Estimated by a model fitted to DFT

1. Fm-3m PaAs(100) on P-3m1 SrZn2As2(10-11): surrogate r2SCAN+rVV10 (remark: this method failed a lab check: work of separation) work of separation 1.22 J/m²